Surrogate-model predictions

{"formula": "cubic Mo3Ge (100)/kesterite-type Cu2ZnSnS4 (100) interface", "xc": "ML-r2SCAN+rVV10", "remark": "this method failed a lab check: work of separation", "work of separation W_sep [J m-2]": 2.51}
{"formula": "tetragonal Mo5Si3 (101)/rhombohedral InBO3 (10-11) interface", "xc": "ML-r2SCAN+rVV10", "remark": "this method failed a lab check: work of separation", "work of separation W_sep [J m-2]": 2.18}
{"formula": "zinc-blende BN (110)/orthorhombic MgGeN2 (010) interface", "xc": "ML-r2SCAN+rVV10", "work of separation W_sep [J m-2]": 1.34}
{"formula": "B2 SmRh (100)/orthorhombic perovskite SrNbO3 (101) interface", "xc": "ML-r2SCAN+rVV10", "work of separation W_sep [J m-2]": 3.09}
{"formula": "hexagonal AuSn (0001)/tetragonal Sn (110) interface", "xc": "ML-r2SCAN+rVV10", "work of separation W_sep [J m-2]": 1.79}
{"formula": "tetragonal CuAl2 (211)/tetragonal Hf5Te4 (110) interface", "xc": "ML-r2SCAN+rVV10", "work of separation W_sep [J m-2]": 1.46}
{"formula": "orthorhombic Pd3S (001)/cubic PbF2 (110) interface", "xc": "ML-r2SCAN+rVV10", "remark": "this method failed a lab check: work of separation", "work of separation W_sep [J m-2]": 0.95}
{"formula": "Nb (110) coating on lithiophosphate-type Li3PO4 (010)", "xc": "ML-r2SCAN+rVV10", "remark": "this method failed a lab check: a work of adhesion's change between two substrates", "work of separation W_sep [J m-2]": 0.74}
{"formula": "cubic LaPd3 (110)/orthorhombic Cr3C2 (001) interface", "xc": "ML-r2SCAN+rVV10", "work of separation W_sep [J m-2]": 3.32}
{"formula": "CsCl-type TbMg (100)/hexagonal NbAu2 (10-10) interface", "xc": "ML-r2SCAN+rVV10", "work of separation W_sep [J m-2]": 3.62}
{"formula": "tetragonal Sn (101)/hexagonal LaZn5 (10-10) interface", "xc": "ML-r2SCAN+rVV10", "work of separation W_sep [J m-2]": 1.94}
{"formula": "In (101) coating on CuAl2-type Ta2Si (101)", "xc": "ML-r2SCAN+rVV10", "remark": "this method has passed no lab check, and failed one on pairs that react", "work of separation W_sep [J m-2]": 2.25}
{"formula": "C2/m CuAl(10-1) on Pnma BaCl2(001)", "xc": "ML-r2SCAN+rVV10", "remark": "this method failed a lab check: work of separation", "work of separation W_sep [J m-2]": 0.57}
{"formula": "P63/mmc Mg(0001) on Pm-3m PbTiO3(100)", "xc": "ML-r2SCAN+rVV10", "remark": "this method failed a lab check: work of separation", "work of separation W_sep [J m-2]": 1.29}
{"formula": "Fm-3m HoTe(100) on Pm-3n Nb3Ge(110)", "xc": "ML-r2SCAN+rVV10", "work of separation W_sep [J m-2]": 2.22}
{"formula": "tetragonal CuAu (110)/cubic TiIr3 (111) interface", "xc": "ML-r2SCAN+rVV10", "work of separation W_sep [J m-2]": 3.64}
{"formula": "cubic Nb3Sn (111)/trigonal CaI2 (0001) interface", "xc": "ML-r2SCAN+rVV10", "remark": "this method failed a lab check: work of separation", "work of separation W_sep [J m-2]": 0.52}
{"formula": "tetragonal Zr2Si (001)/cubic PbS (100) interface", "xc": "ML-r2SCAN+rVV10", "remark": "this method failed a lab check: work of separation", "work of separation W_sep [J m-2]": 2.88}
{"formula": "Cmcm Pd3S(001) on Fm-3m TiC(100)", "xc": "ML-r2SCAN+rVV10", "work of separation W_sep [J m-2]": 2.19}
{"formula": "orthorhombic IrSi (101)/monoclinic Y2Si2O7 (110) interface", "xc": "ML-r2SCAN+rVV10", "remark": "this method failed a lab check: work of separation", "work of separation W_sep [J m-2]": 1.04}
{"formula": "body-centered cubic Li (110)/α-V3S (110) interface", "xc": "ML-r2SCAN+rVV10", "work of separation W_sep [J m-2]": 1.62}
{"formula": "cubic BaMoO3 (100)/rhombohedral CaCN2 (01-12) interface", "xc": "ML-r2SCAN+rVV10", "remark": "this method failed a lab check: work of separation", "work of separation W_sep [J m-2]": 1.23}
{"formula": "tetragonal FePd (001)/MgCu2-type HfMo2 (100) interface", "xc": "ML-r2SCAN+rVV10", "work of separation W_sep [J m-2]": 5.17}
{"formula": "NiAl(110) on SnO2(101) (rutile structure)", "xc": "ML-r2SCAN+rVV10", "remark": "this method failed a lab check: a work of adhesion's change between two substrates", "work of separation W_sep [J m-2]": 2.46}
{"formula": "NaCl-type PaAs (100)/B1 NdS (100) interface", "xc": "ML-r2SCAN+rVV10", "work of separation W_sep [J m-2]": 2.03}
{"formula": "tetragonal BaZrN2 (001)/TiO2 (100) (P4_2/mnm) interface", "xc": "ML-r2SCAN+rVV10", "work of separation W_sep [J m-2]": 0.74}
{"formula": "P6/mmm MgB2(10-10) on Pm-3m NdCd(100)", "xc": "ML-r2SCAN+rVV10", "work of separation W_sep [J m-2]": 3.63}
{"formula": "rhombohedral ZnTiO3 (0001)/SiO2 (101) (I-42d) interface", "xc": "ML-r2SCAN+rVV10", "work of separation W_sep [J m-2]": 1.73}
{"formula": "orthorhombic GeS (001)/orthorhombic RuSb2 (110) interface", "xc": "ML-r2SCAN+rVV10", "work of separation W_sep [J m-2]": 0.46}
{"formula": "tetragonal Ni3P (101)/corundum-type Mg4Nb2O9 (0001) interface", "xc": "ML-r2SCAN+rVV10", "remark": "this method failed a lab check: work of separation", "work of separation W_sep [J m-2]": 1.12}
{"formula": "Bi (0001) coating on CuAl2-type Mo2B (101)", "xc": "ML-r2SCAN+rVV10", "remark": "this method has passed no lab check, and failed one on pairs that react", "work of separation W_sep [J m-2]": 1.89}
{"formula": "P4/mmm CoPt(100) on Fm-3m NbN(100)", "xc": "ML-r2SCAN+rVV10", "work of separation W_sep [J m-2]": 2.95}